Crystal; Space group; Functional; Distance to the next conduction band [eV]
S16H8F4I2N2Ni2; P-1, triclinic; ML-r²SCAN+rVV10; 0.14
B17H10Br4S5; C2/c, monoclinic; ML-r²SCAN+rVV10; 0.02
WMoO6 (tungsten molybdenum oxide); P-6, hexagonal; ML-r²SCAN; 0.04
As2Ta3O8S2; Pnnm; ML-r²SCAN; 0.02
Na14SiSn7P16; Pm; ML-r²SCAN+rVV10; 0.21
Na3LiRuO5 (sodium lithium ruthenium oxide); P-1, triclinic; ML-r²SCAN; 0.05
C12H7FeVO3S3; P21, monoclinic; ML-r²SCAN+rVV10; 0.01
CdScTlO4 (cadmium scandium thallium oxide); Imma, orthorhombic; ML-r²SCAN; 2.09